Approximate values from a learned model (not calculations):

Within ML-r2SCAN meta-GGA, Mg2InPd (Amm2) is found to have an imaginary part of the interband dielectric function at 5 eV of 3.39. Within ML-r2SCAN+U shifted to the HSE06 gap, monoclinic MgV$_2$Si$_2$Ge$_2$O$_{12}$ (No. 5) is found to have a n$_∞$ of 1.79.